Predictions of a model fitted to DFT for materials that may not exist (not simulated directly).

Calculations on a Ca interstitial in Na2CaHfTe4 (sodium calcium hafnium telluride) (P2/m, monoclinic) with an ML model of the study of a defect (r²SCAN+rVV10, against HSE06's band edges) (remark: further charges may be stable) yield a defect's formation energy in mid-gap, under the growth that favours it of 0.88 eV.